Crystal & Space group & System & Theory & Result \\
\hline
BiCd2AgS4(1 1 -1) surface & Cm & - & an ML model of the study of adsorption in HSE06+D4 (starting from r²SCAN's structures) & energy of adsorption of CO from the D4-corrected HSE06 hybrid functional -0.42 eV \\
NiTaO2(1 1 0) surface & I-4 & - & an ML model of the study of adsorption in HSE06 (starting from r²SCAN's structures) & oxygen adsorption energy calculated with the HSE06 hybrid functional -0.70 eV \\
HoW6Se8 & R-3 & (11-20) surface & ML-r2SCAN meta-GGA & DFT-r2SCAN adsorption energy of atomic hydrogen 0.17 eV \\
InTi2Al & Cmcm & (130) surface & an ML model of the study of adsorption in HSE06 (starting from r²SCAN's structures) & hydrogen adsorption energy calculated with the HSE06 hybrid functional -1.02 eV \\
hafnium(IV) carbide(1 1 0) surface & Fm-3m & - & ML-RPBE & E_ads of CO (RPBE) -1.85 eV \\
VCr2FeZnLiO8(0 0 1) surface & C2/m & - & ML-RPBE & E_ads of OH (RPBE) -0.70 eV \\
Mn2Si2P & P-4c2 & (001) surface & an ML model of the study of adsorption in HSE06 (starting from r²SCAN's structures) & hydrogen adsorption energy calculated with the HSE06 hybrid functional -0.42 eV \\
scandium pyrosilicate(1 1 1) surface & C2/m & - & an ML model of the study of adsorption in HSE06+D4 (starting from r²SCAN's structures) & energy of adsorption of OH from the D4-corrected HSE06 hybrid functional 1.49 eV \\
Sr9Sb3N2 & P-3m1 & (10-11) surface & ML-RPBE & hydrogen adsorption energy calculated with the RPBE functional -0.86 eV \\
NiSrGeN(0 0 1) surface & P4/nmm & - & ML-RPBE & E_ads of CH3 (RPBE) 0.82 eV \\
SnAgNO(0 2 1) surface & P1 & - & an ML model of the study of adsorption in HSE06+D4 (starting from r²SCAN's structures) & HSE06+D4 adsorption energy of oxygen 2.07 eV \\
CdAu5La(1 1 0) surface & I-4m2 & - & ML-RPBE & oxygen adsorption energy calculated with the RPBE functional 0.67 eV \\
Nb13Ti3(1 0 0) surface & Amm2 & - & ML-RPBE & E_ads of CH3 (RPBE) 0.03 eV \\
ordered Sr0.5Ca0.5TiO3(2 1 0) surface & P4mm & - & ML-RPBE & hydrogen adsorption energy calculated with the RPBE functional 0.28 eV \\
Co8WTi3La4(01-12) surface & R-3m & - & an ML model of the study of adsorption in HSE06+D4 (starting from r²SCAN's structures) & energy of adsorption of OH from the D4-corrected HSE06 hybrid functional -2.23 eV \\
MgSrGe(0 1 0) surface & Pnma & - & ML-RPBE & E_ads of OH (RPBE) -1.74 eV \\
AuTa6C5(10-10) surface & P6_3/mmc & - & ML-RPBE & hydrogen adsorption energy calculated with the RPBE functional -0.58 eV \\
Fe11V6Si3B3(0 1 0) surface & Pmmm & - & ML-RPBE & oxygen adsorption energy calculated with the RPBE functional -1.68 eV \\
Al2Cr2YB(0 0 1) surface & P4/mmm & - & ML-RPBE & carbon adsorption energy calculated with the RPBE functional 1.55 eV \\
Y5Ir2Zn & I4/mcm & (110) surface & ML-RPBE & carbon adsorption energy calculated with the RPBE functional 1.84 eV \\
CoFeSc4(1 0 0) surface & P4/mmm & - & ML-RPBE & sulfur adsorption energy calculated with the RPBE functional -3.63 eV \\
La2Sc2Cr3Si2W3 & Pmm2 & (121) surface & an ML model of the study of adsorption in HSE06+D4 (starting from r²SCAN's structures) & HSE06+D4 adsorption energy of hydrogen -1.33 eV \\
RuPd7Ga16Ca8(1 1 0) surface & C222 & - & an ML model of the study of adsorption in HSE06 (starting from r²SCAN's structures) & fluorine adsorption energy calculated with the HSE06 hybrid functional -1.94 eV \\
SnTa2Y2C5(10-14) surface & R-3m & - & an ML model of the study of adsorption in HSE06 (starting from r²SCAN's structures) & hydrogen adsorption energy calculated with the HSE06 hybrid functional -1.07 eV \\